All values below are estimates from a machine-learned model of what the named method would give, not calculations or measurements. Some random noise has been added.

Surrogate r2SCAN predicts the relaxed separation energy per unit area for the Ag(111)/VN(001) (rock salt structure) boundary decorated with 6.0e14 atoms/cm² of S (remark: not checked against measurements) to be 0.89 J/m².
System: the Pb(111)/Ti-ended 211 MAX-type Ti2AlC(0001) interface with O at an areal density of 12.4 nm^-2 (remark: not checked against measurements); functional: surrogate r2SCAN; work of separation (relaxed, with the impurity staying on whichever surface gives the lower energy): 0.4 J/m2.
The short answer is that the surrogate r2SCAN+rVV10 relaxed work of separation (impurity left on the energetically preferred surface) for the Ag(111)/ZrO2(001) (tetragonal zirconia structure) interface after the addition of a sheet density of 1.0e15 F atoms per cm² (remark: this method failed a lab check: a work of adhesion's change between two substrates) is 1.3 J/m2.
As for the interface between Os(0001) and B-ended NbB2(0001) (aluminium diboride structure) containing 3.4 atoms of B per square nanometre (remark: this method has passed no lab check, and failed one on pairs that react), the impurity-modified work of separation with surrogate r2SCAN+rVV10 comes out at 3.8 J/m².
For a system consisting of baddeleyite-type ZrO2(-111) coated with Cu(001), with 3.4 atoms/nm² of P at the boundary (remark: this method failed a lab check: a work of adhesion's change between two substrates), the surrogate r2SCAN+rVV10 relaxed interfacial work of separation is 0.6 J/m2.
Surrogate r2SCAN+rVV10 relaxed work of separation for Cu3Au(111) on TiO2(110) (rutile structure) with 11.5 atoms/nm² of C where the two meet (remark: this method failed a lab check: a work of adhesion's change between two substrates): 0.69 J/m2.
